Estimates, from a fitted model

# ML-estimated band gap [eV]; ML-estimated formation enthalpy [eV atom⁻¹]; ML-estimated Debye temperature Θ_D [K]
B0.99Ca0.01F3 = 11.61, -3.06, 255
K4P2O5 = 6.04, -2.33, 314
RbScTe2 = 1.70, -1.43, 195
K1.9Rb0.1V3O8 (P4bm) = 0.48, -2.49, 320
Ta6ZnCo3F38 = 4.11, -3.11, 247
Zn18Se15Cl2F12 = 2.66, -1.43, 254
Al0.03PbTe0.97 (Fm-3m, cubic) = 0.35, -0.36, 166
Li0.2Na1.8ZnO2 = 3.40, -1.69, 418
Cs3La3As4O16 = 5.17, -2.49, 292
K2HfTeO6 (Pnn2, orthorhombic) = 3.71, -2.36, 537
YbFe2O3.8S0.2 = 1.39, -2.25, 380
Cs3Nd2Br9 = 4.88, -2.24, 132
Ca4YIn3O10 = 4.27, -2.78, 439
GdKO2 = 5.28, -3.00, 375
PPb3O4F3 = 4.35, -2.16, 207
Rb3Bi0.9Sb1.1Br9 = 2.33, -1.26, 132